Estimates for ideal, clean interfaces

hexagonal CdBr2(0001) covered by hexagonal K3Bi(0001) by estimated r2SCAN+rVV10 → work per unit area to separate the interface into two free surfaces 0.29 J/m^2
trigonal SrMg2Sb2(0001) covered by hexagonal Mg(0001) by estimated r2SCAN+rVV10 (remark: this method failed a lab check: work of separation) → work per unit area to separate the interface into two free surfaces 0.68 J/m^2
hexagonal Tl(0001) covered by orthorhombic W2C(101) by estimated r2SCAN+rVV10 → work per unit area to separate the interface into two free surfaces 2.24 J/m^2
Im-3m V(100) on P4/nmm CaHCl(001) by estimated r2SCAN+rVV10 (remark: this method failed a lab check: work of separation) → work per unit area to separate the interface into two free surfaces 0.45 J/m^2
P4132 Mo3Al2C(110) on P63/mmc Tc(10-11) by estimated r2SCAN+rVV10 → work per unit area to separate the interface into two free surfaces 4.73 J/m^2
hexagonal BeO(0001)B covered by hexagonal Ni3N(0001) by estimated r2SCAN+rVV10 (remark: this method failed a lab check: work of separation) → work per unit area to separate the interface into two free surfaces 1.69 J/m^2
R-3m KHoS2(0001) on P42/mmc PtS(100) by estimated r2SCAN+rVV10 → work per unit area to separate the interface into two free surfaces 0.9 J/m^2
rhombohedral NdAlO3(11-20) covered by orthorhombic FeAs2(010) by estimated r2SCAN+rVV10 → work per unit area to separate the interface into two free surfaces 0.99 J/m^2
Sc(0001)/tetragonal zirconia-structured ZrO2(001) by estimated r2SCAN+rVV10 (remark: this method failed a lab check: a work of adhesion's change between two substrates) → reversible work per unit area to separate the interface into two free surfaces 2.62 J/m^2
cubic ScPtSb(100) covered by cubic Pd(100) by estimated r2SCAN+rVV10 (remark: this method failed a lab check: work of separation) → work per unit area to separate the interface into two free surfaces 3.11 J/m^2
trigonal Ta2N(11-2-1) covered by tetragonal ZrS(001) by estimated r2SCAN+rVV10 → work per unit area to separate the interface into two free surfaces 1.76 J/m^2
orthorhombic Ca2Ge(001) covered by tetragonal Ba2ZrS4(001) by estimated r2SCAN+rVV10 → work per unit area to separate the interface into two free surfaces 0.88 J/m^2
I4/mmm Ba2ZrO4(001) on P4/nmm BiOI(001) by estimated r2SCAN+rVV10 → work per unit area to separate the interface into two free surfaces 0.35 J/m^2
Fm-3m TiC(100) on C2/m Ni3Sn4(001) by estimated r2SCAN+rVV10 → work per unit area to separate the interface into two free surfaces 1.7 J/m^2
cubic YAg(111) covered by cubic HfN(100) by estimated r2SCAN+rVV10 → work per unit area to separate the interface into two free surfaces 1.86 J/m^2
Fdd2 Y3Ge5(001) on F-43m NiMnSb(100) by estimated r2SCAN+rVV10 → work per unit area to separate the interface into two free surfaces 2.99 J/m^2
cubic LaH2(111) covered by hexagonal Hf3Al3C5(0001) by estimated r2SCAN+rVV10 → work per unit area to separate the interface into two free surfaces 1.91 J/m^2
hexagonal SrPd5(0001) covered by hexagonal Cr2AlC(0001) by estimated r2SCAN+rVV10 → work per unit area to separate the interface into two free surfaces 4.97 J/m^2
cubic LaMg(110) covered by cubic Pt(110) by estimated r2SCAN+rVV10 → work per unit area to separate the interface into two free surfaces 4.79 J/m^2
P21/m MoTe2(001) on F-43m BAs(110) by estimated r2SCAN+rVV10 (remark: this method failed a lab check: work of separation) → work per unit area to separate the interface into two free surfaces 0.28 J/m^2
orthorhombic Ti3B4(001) covered by hexagonal Pt2Si3(0001) by estimated r2SCAN+rVV10 → work per unit area to separate the interface into two free surfaces 3.63 J/m^2
InSe(0001) [P6_3/mmc] covered by hexagonal Sm(0001) by estimated r2SCAN+rVV10 (remark: this method failed a lab check: work of separation) → work per unit area to separate the interface into two free surfaces 2.07 J/m^2
tetragonal MnIr(101) covered by trigonal Ti6O(10-10) by estimated r2SCAN+rVV10 → work per unit area to separate the interface into two free surfaces 4.24 J/m^2
cubic Cu(100) covered by monoclinic CoGe(100) by estimated r2SCAN+rVV10 → work per unit area to separate the interface into two free surfaces 3.03 J/m^2
cubic ZrW2(100) covered by cubic TmTl(100) by estimated r2SCAN+rVV10 → work per unit area to separate the interface into two free surfaces 3.63 J/m^2
Imm2 Cu2SnTe3(010) on Fm-3m Ag(110) by estimated r2SCAN+rVV10 → work per unit area to separate the interface into two free surfaces 0.99 J/m^2
rhombohedral RbHoS2(11-20) covered by hexagonal BeO(10-10) by estimated r2SCAN+rVV10 → work per unit area to separate the interface into two free surfaces 0.62 J/m^2
tetragonal NbAs(101) covered by orthorhombic Ir3Si4(100) by estimated r2SCAN+rVV10 → work per unit area to separate the interface into two free surfaces 2.61 J/m^2
cubic Co2FeSi(100) covered by tetragonal VNi3(001) by estimated r2SCAN+rVV10 → work per unit area to separate the interface into two free surfaces 5.23 J/m^2
cubic BaO(100) covered by cubic Ir(110) by estimated r2SCAN+rVV10 (remark: this method failed a lab check: work of separation) → work per unit area to separate the interface into two free surfaces 1.86 J/m^2
rhombohedral NaHF2(01-12) covered by SiO2(001) [P4_12_12] by estimated r2SCAN+rVV10 → work per unit area to separate the interface into two free surfaces 1.48 J/m^2
monoclinic LiTa3O8(110) covered by orthorhombic Ca2Si(001) by estimated r2SCAN+rVV10 → work per unit area to separate the interface into two free surfaces 1.54 J/m^2